Properties predicted by machine learning for materials that may not exist (not first-principles results):

| Crystal | Symmetry | System | Theory | Remark | Result |
|---|---|---|---|---|---|
| Sn (101) contact to ML BiOI | - | - | ML-r2SCAN+rVV10 | - | unrelaxed W_sep 0.27 J m-2 |
| loellingite As₂Fe | - | substitutional C impurity at the As site, at the chemical potential limit most favorable to the defect | ML-r2SCAN with HSE06 band edges | further charges may be stable | defect formation energy with EF halfway between the VBM and CBM 3.44 eV |
| amorphous Ti75Ta25 oxynitride with 5% N | - | - | ML-r2SCAN with HSE06's shift | a learned potential made the glass; this method failed a lab check | estimated band gap energy by the Tauc method 3.85 eV |
| Ba2SiO2(O2) | Pbcn | - | ML-HSE06 hybrid DFT | - | estimated band-gap energy 6.26 eV |
| tetragonal Mo₅P₄(310) | I4/m, no. 87 | - | ML-r2SCAN+rVV10 | - | surface energy σ 2.13 J m-2 |
| BaAgP | P63/mmc | Ge on P's site | ML-HSE06 hybrid DFT | further charges may be stable | (0/−) thermodynamic transition level above the valence band edge 0.04 eV |
| In₀.₀₆₂₅Al₀.₉₃₇₅N/GaN heterojunction, pseudomorphic on Al₀.₆₂₅Ga₀.₃₇₅N(0001) | - | - | ML-HSE06 with spin–orbit coupling | this method failed a lab check | conduction band lineup (second layer measured from the first layer) -0.99 eV |
| orthorhombic BiO₃Pr | Pnma, no. 62 | temperature: 300 K | ML-r2SCAN meta-GGA | - | phonon thermal conductivity of the isotopically pure crystal 3.5 W/m-K |
| amorphous Ti48Zr38Al14 oxide | - | - | ML-r2SCAN+rVV10 | a learned potential made the glass | energy of formation ΔEf -3.44 eV/atom |
| GaSb (001) covered by La₃In | - | - | ML-r2SCAN meta-GGA | - | interfacial energy γ -2.14 J m-2 |
| monoclinic C₂CrY₂(001) | C2/m, no. 12 | - | an ML model of the study of adsorption in HSE06+D4 (starting from r2SCAN's structures) | - | adsorption energy ΔE_N calculated with HSE06+D4 -1.70 eV |
| Zn0.4375Cd0.5625Se/In0.3125Al0.125Ga0.5625As0.9375P0.0625 on InP(001) | - | - | ML-HSE06 with spin–orbit coupling | this method failed a lab check | conduction band lineup (second layer measured from the first layer) 0.02 eV |